Predictions of a model fitted to DFT for materials that may not exist (not first-principles results):

With ML-r2SCAN+rVV10, we obtain for c-BN (110) covered by SiC (110) [F-43m] (remark: this method failed a lab check) an interfacial work of separation of 1.79 J m⁻².

Calculations on Nd2O2Te (space group I4/mmm) (at 300 K) with ML-r2SCAN meta-GGA yield a phonon thermal conductivity of the isotopically pure crystal of 7.3 W/m·K.

With ML-r2SCAN meta-GGA, we obtain for the (112) surface of Hf4TiN4 (space group I4/m) a DFT-r2SCAN NH3 adsorption energy of -1.17 eV.

Calculations on BaSrPd2In2 (space group P-3m1) with ML-r2SCAN meta-GGA yield an estimated band gap of 0.00 eV.

With ML-r2SCAN+rVV10 with HSE06 band edges, we obtain for P63/mmc Zr(10-10) on R-3m KNdS2(10-14) (remark: this method failed a lab check; 4f levels left out) an electron Schottky barrier of 0.33 eV.

With ML-HSE06+SOC, we obtain for the Ga0.4375Al0.5625Sb–In0.5625Al0.4375As0.125Sb0.875 heterointerface, pseudomorphic on InAs(001) (remark: this method failed a lab check) an electron barrier from the first layer into the second layer of -0.21 eV.

Calculations on a H interstitial defect (H_i) in Li2PdO2 (space group Immm) with ML-r2SCAN with HSE06 band edges (remark: further charges may be stable) yield a (0/−) charge transition level above the VBM of 2.51 eV.

With ML-r2SCAN+rVV10 with HSE06 band edges, we obtain for Sb(0001) on NaTaO3(120) (orthorhombic perovskite structure) an electron Schottky barrier of 0.35 eV.

Calculations on Cu2ZnNiSe4 (space group I-42m) with ML-HSE06 hybrid DFT yield an estimated band gap of 0.00 eV.

Calculations on Sb-Te glass (33 at.% Te, balance Sb) with ML-HSE06 hybrid DFT (remark: a learned potential made the glass) yield an estimated E_g (without band tails) of 1.13 eV.

Calculations on Sr3Co4Ge4 (space group I-43m) with ML-r2SCAN meta-GGA yield a resistivity ρ at 300 K of 87 μΩ·cm.

Calculations on the (100) surface of Ca2SnTa2O9 (space group C2/c) with ML-r2SCAN meta-GGA yield an ionization potential (IP) of 5.96 eV.

With ML-r2SCAN+rVV10, we obtain for B17.7Sr11.6Al7.7Si6O47.3N9.7 glass (remark: a learned potential made the glass) a Young's modulus (Y) of 63 GPa.

Calculations on Ti4SiC2Zn (space group I4/mmm) with ML-r2SCAN meta-GGA yield an estimated band gap of 0.00 eV.

With ML-r2SCAN+rVV10, we obtain for amorphous Ca61Si39 oxide (remark: a learned potential made the glass) a formation energy of -3.25 eV per atom.

Calculations on V5Si3 on top of AlGaN2 (0001) with ML-r2SCAN meta-GGA yield an interface energy per unit area of 2.12 J m⁻².

With ML-HSE06+SOC, we obtain for the In0.25Al0.75As0.4375Sb0.5625–In0.9375Al0.0625As0.125P0.875 heterointerface, pseudomorphic on InP(110) (remark: this method failed a lab check) an electron barrier from the first layer into the second layer of -0.54 eV.

Calculations on a H interstitial defect (H_i) in Cs2Li2SiSe4 (space group P-1) with an ML model of the study of a defect (r2SCAN+rVV10, against HSE06's band edges) (remark: further charges may be stable) yield a defect formation energy at mid-gap under the most favorable growth conditions of 1.79 eV.

With ML-r2SCAN+rVV10, we obtain for Im-3m Li(110) on Fd-3m YRh2(111) (remark: this method failed a lab check) an interfacial work of separation of 2.18 J m⁻².

With ML-r2SCAN+rVV10, we obtain for lanthanum aluminum phosphorus oxide glass (La0.59Al0.32P0.09O1.59) (remark: a learned potential made the glass) a formation energy of -3.51 eV per atom.

Calculations on the (2-21) surface of Ba10Mg2Mn21B2O36 (space group P-1) (from the bulk band edges) with ML-HSE06 hybrid DFT yield an ionization potential (IP) of 3.63 eV.

With ML-r2SCAN meta-GGA, we obtain for CsZn(CO3)F (space group P-6m2) a clamped-ion dielectric permittivity ε(∞) of 2.61.

With ML-r2SCAN+rVV10, we obtain for tetragonal FePd (101) covered by orthorhombic PbCl2 (001) (remark: this method failed a lab check) an interfacial work of separation of 0.98 J m⁻².

Calculations on SrV2O5 (space group P3) with ML-r2SCAN+U yield an α_V/3 at room temperature of 8.3 10⁻⁶/K.